Rough figures, taken from calculations and perturbed at random

{"compound": "alpha-Al2O3", "space_group": "R-3c", "system": "N on O's site next to Si on Al's site", "method": "approximate hybrid DFT (HSE06)", "transition level ε(0/2-) measured from the VBM [eV]": 7.25}
{"compound": "4H-SiC", "space_group": "P63mc", "system": "Cl on C's site next to N on C's site", "method": "approximate hybrid DFT (HSE06)", "E_b for Cl_C (q = 0) + N_C (q = +1) ⇌ (Cl_C-N_C) (q = +1) (energy released on pairing) [eV]": 0.67}
{"compound": "monoclinic HfO₂", "space_group": "P2₁/c, No. 14", "system": "magnesium–copper complex (Mg_Hf–Cuᵢ)", "method": "approximate hybrid DFT (HSE06)", "transition level ε(2+/+) measured from the VBM [eV]": 0.14}
{"compound": "α-quartz SiO₂", "system": "carbon–vacancy pair moving on the oxygen sublattice, q = 0, unpaired electrons: 2", "method": "approximate DFT (r2SCAN)", "remark": "The r2SCAN search in the smaller supercell gave a path whose top lies 0.2 eV above this path's highest saddle in that same cell", "migration barrier in all three dimensions [eV]": 4.71}
{"compound": "Si", "system": "bismuth–fluorine complex (Bi_Si–Fᵢ)", "method": "approximate hybrid DFT (HSE06)", "transition level ε(2+/0) measured from the VBM [eV]": -0.11}
{"compound": "wurtzite AlN", "space_group": "P63mc", "system": "Si on Al's site next to Si on Al's site", "method": "approximate hybrid DFT (HSE06)", "E_b for Si_Al (q = -1) + Si_Al (q = +1) ⇌ (Si_Al-Si_Al) (q = 0) (energy released on pairing) [eV]": 0.81}